Estimates, from a fitted model

Each compound, then its ML-estimated shear modulus [gigapascals]
Ti2TeTa = 57
Ga0.8Fe5.82Ni0.5Te0.88 = 49
ZrMnMo = 59
Ti<sub>4</sub>InN<sub>3</sub> = 110
Ba7S15Ir4I2 = 20
MgIn<sub>2</sub> = 11
YbNi = 28
CrAlMn = 80
C<sub>6</sub>Ca<sub>4</sub>Ge<sub>5</sub>Hf<sub>9</sub> = 80
ScV3 [Pm-3m] = 34
Hf4AlN3 = 120
La<sub>2</sub>CaAl<sub>2</sub>O<sub>7</sub> = 100
CaLu6I2O15 = 57
CsCuSe<sub>2</sub> = 8
HoH2N2 = 40
Sr<sub>3</sub>As<sub>2</sub> = 20